Estimates only: a machine-learned model predicted what each named method would give, and no value below is a calculation or measurement. Some random noise has been added.

In this work, the pair binding energy for the O interstitial and one O atom in an interstitial position on neighbouring sites in SiGe, ordered as zinc blende (the real alloy is random) (remark: all defects neutral) at the ML-estimated HSE06 level is about 0.69 eV.
ML-estimated HSE06 defect binding energy (pair and separate parts all uncharged, positive means bound) for vanadium occupying one Ge site as a nearest neighbour of Sn substituting for Si in SiGe, ordered as zinc blende (the real alloy is random): 1.1 eV.
The ML-estimated HSE06 pair binding energy (energy of the isolated neutral defects minus that of the neutral pair) for the first-neighbour pair formed by Co at a site normally held by Si and one P atom in place of a host Si atom in SiGe, ordered as zinc blende (the real alloy is random) is about 1.4 eV.
The ML-estimated HSE06 functional places the neutral-state binding energy for Hf at an interstitial site with Zn at a site normally held by Si as its nearest neighbour in Si (Fd-3m) at 2.3 eV.
This section concerns substitutional Sc on the Si site and N substituting for Ge side by side in SiGe, ordered as zinc blende (the real alloy is random), whose association energy (energy released on pairing, with all species neutral) in ML-estimated HSE06 is 2.9 eV.
The entry for a complex of one F atom in an interstitial position and In at a site normally held by Ge at nearest-neighbour separation in germanium records the ML-estimated HSE06 pair binding energy (neutral charge states, negative if unbound) as 0.66 eV.
In this work, the stepwise interstitial binding energy for interstitial Zr trapped by the Si3V cluster in germanium (remark: all defects neutral) at the ML-estimated HSE06 level is 3.2 eV.
ML-estimated HSE06 | the C interstitial bound to a single B4V defect in Ge (Fd-3m) | incremental binding energy (separate cluster and interstitial minus the combined complex, all neutral) | 3.56 eV
For a pair of adjacent defects in Ge comprising a substitutional Y atom and the Mo interstitial, the binding energy (cost of moving the two defects far apart, all species neutral) expected from ML-estimated HSE06 is about 2.34 eV.
For the defect-pair binding energy for the nearest-neighbour pair of Cd at a site normally held by Si and the vanadium-on-Si substitution in SiGe (remark: all defects neutral), the ML-estimated HSE06 value is 1.4 eV.
Within ML-estimated HSE06, the pair binding energy for the 1NN complex of C at a site normally held by Si with one Sc atom in an interstitial position in silicon (remark: all defects neutral) comes to 0.2 eV.
Within ML-estimated HSE06, the defect-pair binding energy for O on the Si sublattice adjacent to the Br-on-Ge substitution in SiGe, ordered as zinc blende (the real alloy is random) (remark: all defects neutral) comes to 2.93 eV.
